Machine-learning estimates, not calculations

BN (#216), carbon-titanium pair (Cᵢ–Ti_B) by ML-predicted HSE06 (remark: shallow levels aren't counted) -> charge-state transition level (1+/0) referenced to the VBM 2.97 eV